# Predictions of a model fitted to DFT for known or invented materials (not simulated directly)

ML-r2SCAN+rVV10 gives Ga₂CF₂ (R3̄m) an electron band mass of 0.35 m_0.